These calculated values have been blurred a little, so none is exact.

The short answer is that the approximate r²SCAN+rVV10 with HSE06 band edges valence offset (film less substrate) for magnesium aluminate (111) (Fd-3m) grown on La₄Ti₃O₁₂(0001) (R-3) is about 0.08 eV.
For a titanium-for-molybdenum substitution next to a selenium-for-sulfur substitution in molybdenite (MoS₂) (P6₃/mmc), the transition level above valence band (-1/-2) expected from approximate DFT-r2SCAN is about 0.7 eV.
For the segregation energy (from the interior of GaAs) of substitutional Sc on the Al or Ga site at the Al₀.₅Ga₀.₅As/GaAs(001) heterointerface (0.78×10¹⁴ cm⁻²), approximate DFT-r2SCAN yields -0.08 eV.
If you need the binding energy (positive if they attract) (Fermi level at mid-gap) for Ca on Al's site next to Zn on Al's site in wurtzite AlN (P63mc), approximate DFT-HSE06 gives -0.7 eV.
For a system consisting of an iron-for-gallium substitution next to a carbon-for-oxygen substitution in β-Ga₂O₃ (remark: the host may rearrange around C_O–Fe_Ga(+6); C_O–Fe_Ga(+6) may not be converged; C_O(+5) may not be converged), the approximate PBE0 binding energy (positive if they attract) (C_O(+5) + Fe_Ga(+1) → C_O–Fe_Ga(+6)) is 2.8 eV.
For the top of the highest hop in which the guest moves of diffusion of zinc-site magnesium via zinc vacancies in ZnTe (q = -2), approximate DFT-HSE06 yields 0.93 eV.
For a vacant silicon site next to a sulfur-for-oxygen substitution in α-quartz SiO₂ (P3₂21), the approximate DFT-HSE06 metastable transition level below conduction band (-1/-2) is 2.9 eV.
Approximate r²SCAN+rVV10 puts the work of separation for an yttrium dihydride (111) (Fm-3m)/titanium carbide (100) (Fm-3m) junction at 2.09 J/m².
Entry for P on Si's site next to interstitial O in diamond cubic Si (Fd-3m): approximate DFT-HSE06 binding energy (positive if they attract) (P_Si(+1) + O_i(0) → P_Si–O_i(+1)) = -0.10 eV.
Result for an interstitial hydrogen atom next to a vacant boron site in c-BN, approximate DFT-HSE06 level, binding energy (positive if they attract) (between neutral defects): about 7.13 eV.
